Crystal; Space group; Case; Method; Remark; Result
EuF48HfK7V7; C2/m; -; ML-r²SCANh; -; formation energy -3.3 eV/atom
CdSb16Sr7Zn16; C2/m; (010)-oriented surface; ML-DFT-r2SCAN; -; γ_surf 0.5 J/m2
monolayer WSi2N4 on NbS2; -; -; ML-r²SCAN+rVV10 with HSE06 band edges; this method failed a lab check; n-type Schottky barrier height 2.4 eV
SmVSi3; P3m1; -; ML-DFT-r2SCAN; -; ħω_p (r²SCAN) 1.5 eV
GeHf2O6; P321; -; ML-r²SCAN+rVV10; -; formation energy -3.1 eV/atom
Ag3AlBaGaIr2; P4/nmm; -; ML-r²SCAN+rVV10; -; B0 88 GPa
Pnma CaSc2O4(100) on Pna21 MgGeN2(100); -; -; ML-r²SCAN+rVV10 with HSE06 band edges; -; hole barrier from CaSc2O4 into MgGeN2 -0.9 eV
2L-ZrBr; -; -; ML-r²SCAN+rVV10; this method failed a lab check; work of adhesion 0.28 J/m2
interface of In0.6875Ga0.3125As with In0.5Al0.5As0.875Sb0.125 on InP(001); -; -; ML-HSE06 + spin-orbit coupling; this method failed a lab check; electron barrier from In0.6875Ga0.3125As into In0.5Al0.5As0.875Sb0.125 0.6 eV
Ag4Al2Au2GaMg6; C2/c; -; ML-r²SCAN, from the Fermi surface; -; average Drude plasma frequency 5.5 eV
non-crystalline Ta–Ti–Al–Si–O (14 at.% Ta, 9.9 at.% Ti, 5.4 at.% Al, 2.6 at.% Si and 68.1 at.% O); -; -; ML-r²SCAN+rVV10; a learned potential made the glass; density ρ 5.6 g/cm³
MnSn; P213; -; ML-r²SCAN, quasi-harmonic to first order; -; direction-averaged linear expansion coefficient αL(300 K) computed with the r2SCAN functional 27 ppm/°C
Sm2TaC2N; P-3m1; (10-11) surface; ML-DFT-r2SCAN; -; γ_surf 1.3 J/m2
BaFGaO4Sr2; I4/mcm; substitutional molybdenum on the gallium site (Mo_{Ga}); ML-DD-RSH-CAM; further charges may be stable; ε(0/-1) − Ev 6.3 eV
Bi2F2FeO4; Pmmm; -; ML-DFT-HSE06; -; predicted electronic band gap 0.1 eV
Fe7K2Mn3NaO15; Cmme; -; ML-DFT-HSE06; -; electronic contribution to the dielectric constant 4.0